# Properties predicted by machine learning (not simulated directly)

With ML-DFT (r2SCAN), we obtain for non-crystalline Si₀.₈₉La₀.₁₁O₁.₂₅N₀.₄₆ (remark: a learned potential made the glass) a ΔEf of -2.42 eV per atom. With ML-DFT (r2SCAN), we obtain for YScGe (P6̄2m) a predicted band-gap energy of 0.00 eV. Calculations on SiB₄As₃ (I4̄2m) with ML-DFT (r2SCAN) yield a plasma energy of 3.81 eV. Calculations on the junction between SrZr₀.₇₅Sn₀.₂₅O₃ and LaScO₃, strained to LaScO₃ (001) with an ML model of a dielectric-dependent hybrid + spin-orbit coupling (remark: this method failed a lab check) yield a ΔEc (LaScO₃ relative to SrZr₀.₇₅Sn₀.₂₅O₃) of 0.44 eV. With ML-r²SCAN+rVV10 with HSE06 band edges, we obtain for LaNi₂(110) on top of GdTaO₄(001), coincidence cell 3 (remark: this method failed a lab check; 4f levels left out) an n-type Schottky barrier height of 1.04 eV. With ML-DFT (r2SCAN), we obtain for the (10-10) surface of Mg2Pd6B (P63mc) an electron work function of 4.36 eV. With ML-r²SCAN+rVV10, we obtain for amorphous Ba54Cu46 oxynitride with 36% N (remark: a learned potential made the glass) an E-modulus of 40.9 GPa. Calculations on Be(0001) on Ta2O5(111) (B-type pentoxide structure) with ML-r²SCAN+rVV10 with HSE06 band edges yield an n-type Schottky barrier height of 0.90 eV. Calculations on As6P6OsRu2 (P21/c) with ML-DFT (r2SCAN) yield an effective mass of electrons of 0.59 m0. With ML-DFT (r2SCAN), we obtain for the (011̄2) face of Li₂SrV₄C₇S₈ (P3̄) an electron work function of 4.69 eV. Calculations on the (101̄0) face of NaF (P6₃mc) with ML-DFT (r2SCAN) yield a surface energy σ of 0.43 J/m2. With ML-r²SCAN+rVV10, we obtain for single-layer GaTe/In(001) a rigid work of separation of 0.31 J/m2.